These calculated values have been blurred a little, so none is exact.

Based on approximate r2SCAN with HSE06 band edges, the p-type barrier height for BeTe (001) covered by TaB (remark: this method failed its lab check) is estimated at -0.12 eV.
The approximate DFT (r2SCAN) result for the vacancy–solute binding energy (positive values indicate attraction) of diffusion of the Si_Au-v_Au complex in fcc Au (Fm-3m, #225) is 0.3 eV.
The approximate hybrid DFT (HSE06) data give the complex binding energy (neutral defects, energy cost of separating the pair) for a nearest-neighbor F_i–Cl_C pair in 4H-SiC (P6_3mc, #186) as 3.76 eV.
The value we adopt for the approximate r2SCAN+rVV10 with HSE06 band edges p-type barrier height of cubic LaS (100) on a cubic MgAl2O4 (100) substrate (remark: this method failed a lab check: a barrier's change between two metals on one substrate) is 5.1 eV.
We report the approximate DFT (r2SCAN) energy barrier for migration within the (0 0 1) plane for Mn hopping between interstitial positions in 4H-SiC (P6_3mc, #186, +1 charge state) (remark: The lowest form's or the saddle's largest moves, in the smaller cell and then in HSE06, add up to over 0.8 Å, so HSE06's value is less sure; At the highest saddle the closed shell isn't the lowest electronic state; If the spin changes on the way, to 2 unpaired electrons, the barrier in r2SCAN in the smaller cell could be as low as 3.01 eV; If the spin changes on the way, to 4 unpaired electrons, the barrier in r2SCAN could be as low as 2.41 eV; If the spin changes on the way, to 4 unpaired electrons, the barrier in HSE06 could be as low as 2.28 eV) as 3.12 eV.
System: Cr hopping between interstitial positions in β-Si3N4 (P6_3/m, #176, +1 charge state, unpaired electrons: 5); functional: approximate hybrid DFT (HSE06); migration barrier Em in the [0 0 1] direction: about 0.09 eV.
The approximate DFT (r2SCAN) value of the vacancy–solute binding energy (positive values indicate attraction) for diffusion of the Zr_Ti-v_Ti complex in hcp Ti (P6_3/mmc, #194) is about 0.22 eV.
